Surrogate-model predictions

Task: estimate the surrogate HSE06 result for the Na_In-W_In pair in bixbyite In2O3.
Answer: binding energy for E_F pinned at mid-gap 2.49 eV

Q: What does surrogate HSE06 give for Al on Sn's site next to interstitial Mn in rutile SnO2 (remark: shallow levels aren't counted)?
A: The transition level above valence band (+1/0) is 2.68 eV.

Q: What does estimated HSE06 give for Ca on Hf's site next to Zr on Hf's site in HfO2 (Pca21) (remark: shallow levels aren't counted)?
A: The +1/0 thermodynamic level (from VBM) is 0.49 eV.

Task: estimate the ML-estimated HSE06 result for Cr interstitial with charge +1 in AlN (P63mc) (wurtzite).
Answer: hopping barrier for long-range diffusion 2.15 eV

Task: estimate the surrogate HSE06 result for a nearest-neighbor pair of a missing nitrogen atom and a Te_N substitution in β-Si3N4 (remark: shallow levels aren't counted).
Answer: ε(-2/-3) − E_V 5.64 eV

Q: What does ML-predicted HSE06 give for the Al_Zn substitutional defect next to an extra Be atom between lattice sites in sphalerite ZnSe (remark: shallow levels aren't counted)?
A: The E_C − ε(+3/+1) is 0.9 eV.

Q: What does ML-estimated HSE06 give for the nearest-neighbour configuration of the Be_i defect and Cu on the Zn sublattice in zinc-blende ZnTe (remark: shallow levels aren't counted)?
A: The transition level above valence band (+1/-1) is 1.8 eV.

Task: estimate the estimated HSE06 result for the Fe interstitial with a single Cl atom replacing O as its nearest neighbour in sinoite (Si2N2O).
Answer: binding energy at E_F = mid-gap 0.28 eV

Task: estimate the estimated HSE06 result for a nearest-neighbor pair of a H interstitial and Zr replacing an In atom in zinc-blende InP (F-43m).
Answer: reaction energy gain for Zr_In(+1) + H_i(-1) → Zr_In–H_i(0) 0.79 eV

Task: estimate the ML-HSE06 result for calcium on the titanium site paired with a molybdenum atom occupying a titanium site in tetragonal SrTiO3.
Answer: binding energy of the pair in charge state -1 0.04 eV

Task: estimate the surrogate HSE06 result for Ga on O's site next to a vacancy of O in wurtzite BeO (remark: shallow levels aren't counted).
Answer: distance of the +1/0 level below the conduction band 4.79 eV

Q: What does estimated HSE06 give for interstitial Cu with As substituting for C as its nearest neighbour in diamond (C) (remark: shallow levels aren't counted)?
A: The transition level above valence band (+1/0) is 2.68 eV.